Approximate values from a learned model for materials that may not exist (not calculations)

[ML-r2SCAN+rVV10] Pt (001)/Mo2N (001) (anti-anatase type) interface: interlayer distance at the interface = 2.16 Å
[ML-r2SCAN meta-GGA] La12Co6Al (space group R3m): interband part of Im ε(ω) at a photon energy of 0.5 eV = 77
[ML-r2SCAN+rVV10] Ni2AlSe4 (space group P-3m1): transverse speed of sound = 1.95 km/s
[ML-r2SCAN+rVV10 and r2SCAN] Mg8Ge2Te5S5 (space group P1): highest polar longitudinal optical phonon frequency = 391 cm^-1
[ML-r2SCAN meta-GGA] Sc6WPt5 (space group Immm): interband part of Im ε(ω) at a photon energy of 1.5 eV = 20.7
[ML-r2SCAN+rVV10] CsAgTeS2 (space group C2/m): atomization energy per atom = 3.02 eV per atom
[ML-r2SCAN shifted to the HSE06 gap] Ag2V3CsSe6 (space group P-62m): direct-transition absorption coefficient α(589 nm) = 27.3 per μm
[ML-r2SCAN meta-GGA] WAl14Ti (space group Amm2): N(EF) including spin-orbit coupling = 0.362 per eV per atom
[ML-r2SCAN meta-GGA] InSrZn17 (space group R3m): ħω_p,min = 4.58 eV
[ML-r2SCAN+rVV10 shifted to the HSE06 gap] Tl2Pu2ZrSe6 (space group C2/m): birefringence Δn at 589 nm = 0.50
[ML-r2SCAN meta-GGA] BaLa2CaNi (space group P4/mmm): atomization energy per atom = 3.39 eV per atom
[ML-r2SCAN meta-GGA] Ti2Ni4BiP2Ir3 (space group R3m): density of states at the Fermi level = 0.552 per eV per atom
[ML-r2SCAN+rVV10] InMo4Se10 (space group R3m): transverse speed of sound = 2.02 km/s
[ML-r2SCAN+U] Ce2AsCl3 (space group Ibam): longitudinal elastic wave velocity (vl) = 3.89 km/s
[ML-DD-r2SCANH with spin-orbit coupling] RbCsMgCl4 (space group Pnma): energy by which the lowest direct gap exceeds the band gap with the DD-r2SCANH functional = 0.008 eV
[ML-r2SCAN meta-GGA] Ga3Co2Ir4 (space group C2/m): vF,rms = 4.33 ×10⁵ m/s